Approximate values from a learned model (not first-principles results).

ML-r2SCAN+rVV10 predicts that amorphous La-Al-Hf-Y-O-N (cation ratio La:Al:Hf:Y = 65:22:8:5, N/(N+O) = 0.18) (remark: a learned potential made the glass) has an energy of formation from the elements of -3.21 eV per atom.
ML-r2SCAN+rVV10 gives amorphous BSiLaSnOx (B:Si:La:Sn = 65:21:10:4) (remark: a learned potential made the glass) an energy of formation from the elements of -2.71 eV per atom.
ML-r2SCAN+rVV10 predicts that amorphous Ti-W-O-N (cation ratio Ti:W = 67:33, N/(N+O) = 0.1) (remark: a learned potential made the glass) has an energy of formation from the elements of -2.71 eV per atom.
ML-r2SCAN+rVV10 predicts that amorphous SiLaHfOx (Si:La:Hf = 63:24:13) (remark: a learned potential made the glass) has an energy of formation from the elements of -3.28 eV per atom.
ML-r2SCAN+rVV10 predicts that amorphous LaSiHfOx (La:Si:Hf = 48:30:22) (remark: a learned potential made the glass) has an energy of formation from the elements of -3.57 eV per atom.
ML-r2SCAN+rVV10 gives amorphous Ge–As–Se–S (13 at.% Ge, 40 at.% As, 10 at.% Se and 37 at.% S) (remark: a learned potential made the glass) an energy of formation from the elements of -0.08 eV per atom.
ML-r2SCAN gives amorphous Fe–Co–Si–P (39 at.% Fe, 28 at.% Co, 10 at.% Si and 23 at.% P) (remark: a learned potential made the glass) an energy of formation from the elements of -0.20 eV per atom.
ML-r2SCAN+rVV10 predicts that amorphous Si46Al43Pt11 oxynitride with 14% N (remark: a learned potential made the glass) has an energy of formation from the elements of -2.66 eV per atom.
ML-r2SCAN gives amorphous Ti47P32Hf21 (remark: a learned potential made the glass) an energy of formation from the elements of -0.83 eV per atom.
ML-r2SCAN+rVV10 predicts that amorphous Si59B29Sr12 oxide (remark: a learned potential made the glass) has an energy of formation from the elements of -2.90 eV per atom.
ML-r2SCAN+rVV10 gives amorphous AlGePSiOx (Al:Ge:P:Si = 67:23:6:4) (remark: a learned potential made the glass) an energy of formation from the elements of -2.76 eV per atom.
ML-r2SCAN predicts that amorphous Ni–Fe–Ga–B (56 at.% Ni, 24 at.% Fe, 7 at.% Ga and 13 at.% B) (remark: a learned potential made the glass) has an energy of formation from the elements of -0.05 eV per atom.
ML-r2SCAN+rVV10 gives amorphous Al–Te–Se (53 at.% Al, 12 at.% Te and 35 at.% Se) (remark: a learned potential made the glass) an energy of formation from the elements of -0.62 eV per atom.
ML-r2SCAN+rVV10 gives amorphous LaBPOx (La:B:P = 45:32:23) (remark: a learned potential made the glass) an energy of formation from the elements of -3.18 eV per atom.
ML-r2SCAN predicts that amorphous Co46Y37P17 (remark: a learned potential made the glass) has an energy of formation from the elements of -0.42 eV per atom.
ML-r2SCAN+rVV10 predicts that amorphous Sn57Ga34As9 oxide (remark: a learned potential made the glass) has an energy of formation from the elements of -1.81 eV per atom.
ML-r2SCAN+rVV10 gives amorphous SiKCaOx (Si:K:Ca = 70:16:14) (remark: a learned potential made the glass) an energy of formation from the elements of -2.98 eV per atom.
ML-r2SCAN+rVV10 predicts that amorphous Ga–Sb–Te–Se (18 at.% Ga, 15 at.% Sb, 58 at.% Te and 9 at.% Se) (remark: a learned potential made the glass) has an energy of formation from the elements of -0.15 eV per atom.
ML-r2SCAN+rVV10 gives amorphous HfAlNbOx (Hf:Al:Nb = 63:26:11) (remark: a learned potential made the glass) an energy of formation from the elements of -3.50 eV per atom.
ML-r2SCAN+rVV10 predicts that amorphous Sn39S50Se11 (remark: a learned potential made the glass) has an energy of formation from the elements of -0.32 eV per atom.
ML-r2SCAN+rVV10 gives amorphous Si-Al-B-O-N (cation ratio Si:Al:B = 60:25:15, N/(N+O) = 0.76) (remark: a learned potential made the glass) an energy of formation from the elements of -1.51 eV per atom.
ML-r2SCAN+rVV10 predicts that amorphous SnGaWOx (Sn:Ga:W = 63:28:9) (remark: a learned potential made the glass) has an energy of formation from the elements of -1.85 eV per atom.
ML-r2SCAN+rVV10 predicts that amorphous InPbHfSiOx (In:Pb:Hf:Si = 49:23:20:8) (remark: a learned potential made the glass) has an energy of formation from the elements of -2.35 eV per atom.
ML-r2SCAN+rVV10 gives amorphous SiBOx (Si:B = 85:15) (remark: a learned potential made the glass) an energy of formation from the elements of -2.91 eV per atom.